film of LiCl (100) on TeO3 (12-32)
functional: ML-r²SCAN+rVV10
remark: this method failed a lab check
work of separation: 0.78 J/m²

film of Mo2C (101) on SrWO4 (001)
functional: ML-r²SCAN+rVV10
remark: this method failed a lab check
work of separation: 1.49 J/m²